Calculated results with some random noise added

crystal & symmetry & system & method & binding energy (positive if they attract) (between neutral defects) [eV] \\
\hline
monoclinic HfO2 & P21/c & C on O's site next to interstitial Li & approximate hybrid DFT (HSE06) & 3.62 \\